Surrogate-model predictions

compound	symmetry	system	method	remark	result
Hf0.5Zr0.5O2 in hafnia's polar orthorhombic form, with Hf and Zr in alternate (001) planes	-	1NN complex of a single Cu atom replacing Hf with the O-on-Hf substitution	estimated HSE06	shallow levels aren't counted	-3/-4 thermodynamic level (from VBM) 3.5 eV
bixbyite In2O3	-	Li_i-Mn_i pair	ML-HSE06	shallow levels aren't counted	ε(+4/+3) − E_V 0.95 eV
zinc-blende GaP	-	nearest-neighbour pair of one K atom in place of a host Ga atom and F substituting for P	ML-HSE06	shallow levels aren't counted	-1/-2 charge-state transition energy above the VBM 1.72 eV
alpha-quartz GeO2	P3121	C_O-F_O pair	ML-predicted HSE06	shallow levels aren't counted	+4/+3 ionization level above the VBM 0.18 eV
3C-SiC	F-43m	substitutional Mg on the Si site next to the H interstitial	estimated HSE06	shallow levels aren't counted	ε(0/-1) above the valence band maximum 0.59 eV
monoclinic ZrO2	P21/c	complex of a single Cl interstitial and substitutional N on the O site at nearest-neighbour separation	ML-estimated HSE06	shallow levels aren't counted	+3/+2 level, VBM-referenced 1.48 eV
β-Ga2O3	-	nearest-neighbour pair of interstitial Mn and a single Ga interstitial	ML-predicted HSE06	shallow levels aren't counted	(+5/+4) level measured from the valence band maximum 1.9 eV
α-quartz SiO2	-	Cu at an interstitial site next to a single B atom replacing Si	surrogate HSE06	shallow levels aren't counted	+1/0 level relative to the VBM 2.74 eV
cubic diamond (C)	-	Cl_C-Co_i pair	ML-HSE06	shallow levels aren't counted	energy of the -1/-2 transition above the valence band top 5.01 eV
α-Al2O3	-	extra Li atom between lattice sites with a single Mo atom replacing Al as its nearest neighbour	ML-HSE06	shallow levels aren't counted	E(+3/+2) − E_VBM 2.23 eV
monoclinic HfO2	P21/c	B on Hf's site next to Si on Hf's site	estimated HSE06	shallow levels aren't counted	E(0/-1) − E_VBM 1.14 eV
h-BN	P63/mmc	Ti_B-Fe_i complex	ML-estimated HSE06	shallow levels aren't counted	thermodynamic charge transition level (+1/0) from the valence band 3.16 eV
2H-WSe2	P63/mmc	As_W-Zn_W pair	surrogate HSE06	shallow levels aren't counted	0/-1 level relative to the VBM 0.27 eV
cubic Sc2O3	Ia-3	interstitial cobalt next to a nitrogen interstitial	estimated HSE06	shallow levels aren't counted	location of ε(-1/-2) above the valence band edge 4.22 eV
zinc-blende InP	-	nearest-neighbor pair of a Ti atom occupying an In site and a Cl_P substitution	ML-HSE06	shallow levels aren't counted	thermodynamic +2/+1 level above the valence band 0.88 eV
wurtzite GaN	P63mc	F on N's site next to Te on N's site	ML-HSE06	shallow levels aren't counted	location of ε(+3/+1) above the valence band edge 1.91 eV
In0.5Ga0.5As, with In and Ga in alternate (001) planes (the real alloy is mostly random)	-	F occupying one As site immediately neighbouring the Si-on-In substitution	ML-predicted HSE06	shallow levels aren't counted	location of ε(+3/+1) above the valence band edge 0.15 eV
rutile SnO2	-	interstitial Cu next to interstitial O	ML-HSE06	shallow levels aren't counted	transition level above valence band (+1/0) 1.96 eV
hafnon (HfSiO4)	-	interstitial vanadium atom adjacent to a substitutional Al impurity at the Si site	surrogate DFT-HSE06	shallow levels aren't counted	ε(2-/3-) − Ev 7.18 eV
zinc-blende ZnS	-	one P atom in place of a host Zn atom with substitutional La on the Zn site as its nearest neighbour	ML-estimated HSE06	shallow levels aren't counted	+2/0 ionization level above the VBM 1.87 eV
wurtzite AlN	-	Ti_Al-Ni_i pair	surrogate HSE06	shallow levels aren't counted	transition level above valence band (+2/+1) 1.74 eV
α-BeO	-	1NN complex of a single Lu atom replacing Be with interstitial N	ML-estimated HSE06	shallow levels aren't counted	0/-2 thermodynamic level (from VBM) 6.51 eV
periclase (MgO)	-	C atom occupying an O site next to a vacant O site	estimated HSE06	shallow levels aren't counted	+1/0 charge-state transition energy above the VBM 3.15 eV
bixbyite Y2O3	-	As in place of one O atom next to the O vacancy	ML-predicted HSE06	shallow levels aren't counted	E(-1/-2) − E_VBM 5.54 eV